| Crystal | Symmetry | System | Functional | Ionization energy [eV] |
|---|---|---|---|---|
| Sr2ScGeP | P21/m | (012) surface, from the bulk band edges | ML-r2SCAN+rVV10 | 3.1 |
| La2 Si3 Te9 | P2₁/c | (010) surface, from the bulk band edges | ML-HSE06 | 5.4 |
| ordered BaGe₁.₅Si₀.₅ | Pnma | (101) surface, from the bulk band edges | ML-HSE06 | 3.0 |
| y-yttrium disilicate | - | (001) surface, from the bulk band edges | ML-r2SCAN | 7.2 |
| Al2 Sn1 Sr1 Te2 | I4̄m2 | (100) surface, from the bulk band edges | ML-HSE06 | 4.5 |
| Bi1 K1 P2 S7 | P2₁/c | (010) surface, from the bulk band edges | ML-r2SCAN+rVV10 | 6.1 |
| Ca2GeSe2S2 | Ama2 | (100) surface, from the bulk band edges | ML-r2SCAN | 5.2 |
| BiVO4 | I41/a | (101) surface, from the bulk band edges | ML-HSE06 | 6.6 |